Estimates, from a fitted model

Columns: ML-estimated lattice thermal conductivity [W m⁻¹ K⁻¹]; ML-estimated Debye θ [K]; ML-estimated total thermal conductivity [W/(m K)]; ML-estimated bulk modulus B [GPa]
La0.89Os0.1Fe3.9Sb12.02 = 1.5 310 1.77 92
CuSbSeO = 1.3 270 1.16 79
LuNi0.93Co0.07Sb = 4.5 310 3.33 107
Sb2SiZn = 11 280 12.8 59
ZrS6F2 = 2.4 230 2.81 17.8
MgZrRu2Sb2 = 3.4 310 4.57 128
Bi2SI = 0.74 130 0.68 36.0
NiCoGa = 5.8 370 20.0 174
Nd0.68Ce0.17Fe4Sb12 = 1.2 300 1.55 89
ErCuSn2 = 2.4 240 23.0 79
LiZn0.06Cd0.94As = 2.7 300 3.40 52
CuBiMnO = 2.1 170 7.6 69
Zn3In7AgSe14 = 2.2 200 1.56 37.8
Ba0.92Ru4Sb11.5584Sn0.4816 = 1.9 270 2.08 97
Mg3Bi2P3Pd5 = 1.7 210 15.8 101
AlTe3Bi = 0.77 160 0.70 29.7